Estimates from a network trained on simulations (not simulated directly).

With ML-r2SCAN+U+rVV10, we obtain for Ca3 Co1 Fe1 O6 (Fddd) an estimated energy band gap of 1.69 eV.
Calculations on non-crystalline Fe45B15O6H34 (density 2.284 g/cm³) with ML-r2SCAN+rVV10 (remark: a learned potential made the glass) yield a Young's modulus of elasticity of 191 GPa.
With ML-r2SCAN+rVV10, we obtain for Dy6 Ge3 Na6 Te16 Tl2 Zn3 (Pm) a bulk modulus B_0 of 34.2 GPa.
With ML-r2SCAN, we obtain for andalusite-type Al2GeO5 a bulk modulus B_0 of 144 GPa.